Estimates for ideal, clean interfaces

Im-3m Ta(110) on P63/mmc Ho(0001) by ML-estimated r2SCAN+rVV10 -> work of separation 3.4 J m⁻²